Machine-learning estimates, not calculations

Q: What does ML-HSE06 give for Ba on the Zr site paired with Ca at a Zr site in baddeleyite (ZrO2)?
A: The binding energy, neutral complex from neutral partners is 1.46 eV.

Q: What does estimated HSE06 give for the B_C-Ni_C pair in cubic diamond (C) (remark: shallow levels aren't counted)?
A: The ε(-2/-3) − E_V is 5.05 eV.

Q: What does surrogate HSE06 give for O on F's site next to Ti on Ca's site in fluorite CaF2?
A: The binding energy (positive if they attract) (O_F(-1) + Ti_Ca(0) → O_F–Ti_Ca(-1)) is 0.47 eV.

Q: What does ML-estimated HSE06 give for S at a site normally held by O and one Al atom in place of a host Ga atom side by side in crystalline InGaZnO4, with Ga and Zn ordered in rows?
A: The stabilization energy of the pair in Al_Ga(0) + S_O(0) → Al_Ga–S_O(0) is -0.09 eV.

Task: estimate the ML-HSE06 result for C_int [0] in Al2O3 [R-3c] (corundum).
Answer: energy barrier for diffusion (excluding formation) 2.95 eV

Task: estimate the estimated HSE06 result for Se at a site normally held by P adjacent to the Se-on-P substitution in zinc-blende GaP.
Answer: binding energy (positive if they attract) (Se_P(+1) + Se_P(+1) → Se_P–Se_P(+2)) -0.36 eV

Task: estimate the estimated HSE06 result for the nearest-neighbour pair of As substituting for Ge and one Cr atom in an interstitial position in α-Ge (remark: shallow levels aren't counted).
Answer: transition level below conduction band (+2/+1) 0.45 eV

Task: estimate the ML-estimated HSE06 result for a complex of silver on the silicon site and interstitial manganese in diamond cubic Si [Fd-3m] (remark: shallow levels aren't counted).
Answer: E_C − ε(0/-1) 0.17 eV

Task: estimate the ML-HSE06 result for the Ti_C-Ti_Si pair in 4H-SiC [P63mc] (remark: shallow levels aren't counted).
Answer: ε(+1/0) − E_V 1.04 eV

Task: estimate the ML-estimated HSE06 result for a complex of a Mo_Zr substitution and tin substituting for silicon in zircon, ZrSiO4.
Answer: pair binding energy (Mo_Zr(+1) + Sn_Si(0) → Mo_Zr–Sn_Si(+1)) 0.2 eV

Q: What does ML-predicted HSE06 give for Mg at a site normally held by Al adjacent to substitutional K on the Al site in wurtzite AlN?
A: The binding energy evaluated at the conduction band's bottom is -0.97 eV.

Q: What does surrogate HSE06 give for a complex of one Y atom in place of a host La atom and one Ba atom in place of a host La atom at nearest-neighbour separation in rhombohedral LaAlO3 [R-3c] (remark: shallow levels aren't counted)?
A: The transition level below conduction band (0/-1) is 4.93 eV.

Q: What does surrogate HSE06 give for the P_La-Ti_La pair in hexagonal La2O3?
A: The binding energy (positive if they attract) (P_La(0) + Ti_La(+1) → P_La–Ti_La(+1)) is 0.63 eV.

Q: What does ML-estimated HSE06 give for tantalum in place of one silicon atom next to interstitial lithium in orthorhombic Si2N2O?
A: The charge-conserving binding energy for Ta_Si(-1) + Li_i(-1) → Ta_Si–Li_i(-2) is 1.02 eV.

Q: What does ML-predicted HSE06 give for the Ba_B-C_N pair in cubic BN (remark: shallow levels aren't counted)?
A: The ε(+2/+1) above the valence band maximum is 0.69 eV.

Task: estimate the surrogate r2SCAN result for migration of interstitial B in ZnO [P63mc] (wurtzite, charge -1).
Answer: diffusion barrier 1.35 eV

Task: estimate the ML-estimated HSE06 result for Te migration by the interstitial mechanism in LiTaO3 [R3c] (rhombohedral, charge -2).
Answer: energy barrier for diffusion (excluding formation) 1.14 eV

Q: What does surrogate HSE06 give for the Zn_Ga-O_i pair in beta-Ga2O3?
A: The binding energy (positive if they attract) (Zn_Ga(-1) + O_i(+1) → Zn_Ga–O_i(0)) is 0.82 eV.

Q: What does surrogate HSE06 give for a complex of a N atom occupying a Se site and a Ti_Zn substitution in zinc-blende ZnSe?
A: The energy lowering upon pairing, N_Se(-1) + Ti_Zn(+2) → N_Se–Ti_Zn(+1) is 1.21 eV.

Task: estimate the ML-predicted HSE06 result for Hf occupying one In site in the first coordination shell of substitutional S on the O site in bixbyite In2O3 [Ia-3].
Answer: binding energy (positive if they attract) (Hf_In(+1) + S_O(+6) → Hf_In–S_O(+7)) -1.72 eV

Task: estimate the ML-predicted r2SCAN result for mobile interstitial Fe [+2] in HfZrO4 [Pc] (ordered ferroelectric).
Answer: rate-limiting migration barrier 2.32 eV

Task: estimate the estimated HSE06 result for Al on Ge's site next to Mg on Ge's site in rutile GeO2.
Answer: association energy for Al_Ge(0) + Mg_Ge(0) → Al_Ge–Mg_Ge(0) 0.83 eV

Q: What does ML-estimated HSE06 give for substitutional As on the O site as a nearest neighbour of the V_O defect in tetragonal rutile SnO2?
A: The binding energy of the +5 complex is -0.88 eV.

Task: estimate the estimated HSE06 result for a complex of Be substituting for Si and P at a Ge site in SiGe, ordered as zinc blende (the real alloy is random).
Answer: binding energy for all-neutral constituents 2.1 eV